ordered HgSe0.25S0.75 (space group P-43m)
functional: ML-GGA-PBEsol
predicted energy band gap: 0.0 eV

Fr2Ga9K (space group I-4m2)
functional: ML-r2SCAN meta-GGA
modulus of rigidity: 29 GPa

hexagonal Nb3Se4(10-10)/SiO2(100) (I-42d) interface
functional: ML-r²SCAN+rVV10 with HSE06 band edges
remark: this method failed a lab check
barrier height ΦBn: 3.0 eV

ordered Na0.2K0.8F (space group I4/m)
functional: ML-r²SCAN+rVV10
bulk modulus K: 40 GPa

Ga2O5Ra2 (space group Ima2), (3 0 1) face
functional: ML-GGA-PBEsol
surface energy: 0.8 J/m2

BiNZr3 (space group Cmcm)
functional: ML-r2SCAN meta-GGA
bulk resistivity at room temperature: 59 μΩ-cm

amorphous Al47Zr22P18Sr13 oxide
functional: ML-r²SCAN with HSE06's shift
remark: a learned potential made the glass; this method failed a lab check
predicted Tauc bandgap Eg: 5.7 eV

Ba3Ga2Pd (space group Pnma), (1 0 0) face
functional: ML-r2SCAN meta-GGA
work function: 2.4 eV

Ga(010) on C(111) (diamond structure)
functional: ML-r²SCAN+rVV10 with HSE06 band edges
barrier height ΦBn: 3.9 eV

Al0.8125Ga0.1875P/In0.0625Ga0.9375As0.3125P0.6875 on AlP(110)
functional: ML-HSE06+SOC
remark: this method failed a lab check
VBM of Al0.8125Ga0.1875P relative to In0.0625Ga0.9375As0.3125P0.6875: -0.8 eV

cubic Li2S(111)/monoclinic AlNbO4(001) interface
functional: ML-r²SCAN+rVV10
remark: this method failed a lab check
work of separation per unit area: 0.5 J/m2

amorphous N37Si36P27 oxide
functional: ML-r2SCAN meta-GGA
remark: a learned potential made the glass
zero-frequency dielectric constant: 5.7

Ag2NOF5 (space group Cc)
functional: ML-r²SCAN+rVV10
predicted energy band gap: 1.6 eV

RbCuCeTe3 (space group Cmcm)
functional: ML-r²SCAN+rVV10
electron band mass: 29 m_e

La6NbSe17 (space group P-3m1)
functional: ML-r2SCAN meta-GGA
remark: without LO-TO splitting
maximum zone-center phonon frequency (no LO-TO splitting): 242 cm⁻¹

BO10Sb3V3 (space group Pca21), migration of the Sb vacancy, ion charge: 3, path: the easiest
functional: ML-r²SCAN+U on a learned potential's paths
migration barrier: 1.4 eV

F4ORb2Se (space group Cmcm)
functional: ML-r2SCAN meta-GGA
hole effective mass mh*: 20 m_e

single-layer HfS2/Bi(01-12)
functional: ML-r²SCAN+rVV10
unrelaxed W_sep: 0.3 J/m2

stack with a mixed oxide of gadolinium (50%) and uranium (50%) between amorphous SiO2 and amorphous HfO2
functional: ML-r2SCAN meta-GGA
remark: a learned potential made the glass; this method failed a lab check; the HfO2 is largely crystalline
ΔVth: -0.23 V

InPd4Ti5 (space group Pmmm)
functional: ML-r2SCAN meta-GGA
predicted energy band gap: 0.0 eV

amorphous PbO-B2O3-GeO2 (28.7 mol% GeO2 and 19.8 mol% B2O3, balance PbO)
functional: ML-r²SCAN+rVV10
remark: a learned potential made the glass
per-atom formation energy: -1.9 eV per atom

MgS/In0.375Al0.625As0.875P0.125 on GaAs(001)
functional: ML-HSE06+SOC
remark: this method failed a lab check
CBM of In0.375Al0.625As0.875P0.125 relative to MgS: -0.2 eV

P4S3 (space group Pnma), (101) surface
functional: ML-r²SCAN+rVV10
surface energy: 0.1 J/m2

WMn2Pd9 (space group P4/mmm)
functional: ML-r2SCAN meta-GGA
modulus of rigidity: 75 GPa